Estimates for ideal, clean interfaces

{"compound": "cubic Nb(100)/tetragonal Dy2O2Te(103) interface", "method": "ML-estimated r2SCAN+rVV10", "remark": "this method failed a lab check: work of separation", "ideal work of separation (W_sep) [J m⁻²]": 2.05}
{"compound": "Pb(001) deposited on Mo-terminated Mo3Si(110) (A15 structure)", "method": "ML-estimated r2SCAN+rVV10", "remark": "this method has passed no lab check, and failed one on pairs that react", "separation work [J m⁻²]": 2.57}
{"compound": "Rh(111) deposited on N-terminated Ta2N(0001) (ε-Fe2N structure)", "method": "ML-estimated r2SCAN+rVV10", "remark": "this method has passed no lab check, and failed one on pairs that react", "separation work [J m⁻²]": 2.85}
{"compound": "I4/mcm TiSb2(101) on Pm-3m YPt3(110)", "method": "ML-estimated r2SCAN+rVV10", "ideal work of separation (W_sep) [J m⁻²]": 3.3}
{"compound": "Fm-3m PtIn2(110) on Pm-3m FeCo(110)", "method": "ML-estimated r2SCAN+rVV10", "ideal work of separation (W_sep) [J m⁻²]": 2.89}
{"compound": "hexagonal WN(0001)/trigonal SiO2(01-11) interface", "method": "ML-estimated r2SCAN+rVV10", "remark": "this method failed a lab check: work of separation", "ideal work of separation (W_sep) [J m⁻²]": 2.5}
{"compound": "orthorhombic BaZnF4(010)/tetragonal CuGaTe2(110) interface", "method": "ML-estimated r2SCAN+rVV10", "ideal work of separation (W_sep) [J m⁻²]": 0.47}
{"compound": "tetragonal PdHg(110)/trigonal HfS2(0001) interface", "method": "ML-estimated r2SCAN+rVV10", "remark": "this method failed a lab check: work of separation", "ideal work of separation (W_sep) [J m⁻²]": 0.49}
{"compound": "hexagonal MoP(10-11)/tetragonal Zr2Si(211) interface", "method": "ML-estimated r2SCAN+rVV10", "ideal work of separation (W_sep) [J m⁻²]": 3.65}
{"compound": "Cmmm Nb5B6(010) on P-3m1 HfSe2(0001)", "method": "ML-estimated r2SCAN+rVV10", "remark": "this method failed a lab check: work of separation", "ideal work of separation (W_sep) [J m⁻²]": 1.79}
{"compound": "tetragonal Zr3Si(100)/cubic GaP(100) interface", "method": "ML-estimated r2SCAN+rVV10", "remark": "this method failed a lab check: work of separation", "ideal work of separation (W_sep) [J m⁻²]": 3.78}
{"compound": "tetragonal Ti2N(210)/monoclinic Co2Al9(101) interface", "method": "ML-estimated r2SCAN+rVV10", "ideal work of separation (W_sep) [J m⁻²]": 3.82}
{"compound": "tetragonal V5Si3(110)/cubic RuTe2(100) interface", "method": "ML-estimated r2SCAN+rVV10", "remark": "this method failed a lab check: work of separation", "ideal work of separation (W_sep) [J m⁻²]": 2.43}
{"compound": "cubic PrB6(111)/trigonal CaMg2As2(0001) interface", "method": "ML-estimated r2SCAN+rVV10", "remark": "this method failed a lab check: work of separation", "ideal work of separation (W_sep) [J m⁻²]": 0.77}
{"compound": "Fddd TiSi2(111) on Pm-3m Ca3PN(100)", "method": "ML-estimated r2SCAN+rVV10", "remark": "this method failed a lab check: work of separation", "ideal work of separation (W_sep) [J m⁻²]": 1.87}
{"compound": "tetragonal ZnSnSb2(100)/cubic InSb(100) interface", "method": "ML-estimated r2SCAN+rVV10", "ideal work of separation (W_sep) [J m⁻²]": 1.15}
{"compound": "hexagonal WN(0001)/rhombohedral Ti5Al2C3(0001) interface", "method": "ML-estimated r2SCAN+rVV10", "ideal work of separation (W_sep) [J m⁻²]": 6.11}
{"compound": "P63/mmc Be(10-11) on Pm-3m BaSnO3(100)", "method": "ML-estimated r2SCAN+rVV10", "remark": "this method failed a lab check: work of separation", "ideal work of separation (W_sep) [J m⁻²]": 2.58}
{"compound": "Im-3m Fe(110) on Cmcm La3TaO7(110)", "method": "ML-estimated r2SCAN+rVV10", "remark": "this method failed a lab check: work of separation", "ideal work of separation (W_sep) [J m⁻²]": 1.17}
{"compound": "cubic Co2MnSi(111)/cubic MgAg(100) interface", "method": "ML-estimated r2SCAN+rVV10", "ideal work of separation (W_sep) [J m⁻²]": 2.93}
{"compound": "orthorhombic HfTe5(010)/orthorhombic AuSn4(001) interface", "method": "ML-estimated r2SCAN+rVV10", "ideal work of separation (W_sep) [J m⁻²]": 0.34}
{"compound": "cubic Cu(111)/cubic SrS(100) interface", "method": "ML-estimated r2SCAN+rVV10", "remark": "this method failed a lab check: work of separation", "ideal work of separation (W_sep) [J m⁻²]": 0.87}
{"compound": "P4/mmm TiAl(101) on I4/mmm Pt2Si(101)", "method": "ML-estimated r2SCAN+rVV10", "ideal work of separation (W_sep) [J m⁻²]": 3.4}
{"compound": "tetragonal Cr5B3(112)/orthorhombic CaPtO3(010) interface", "method": "ML-estimated r2SCAN+rVV10", "remark": "this method failed a lab check: work of separation", "ideal work of separation (W_sep) [J m⁻²]": 4.99}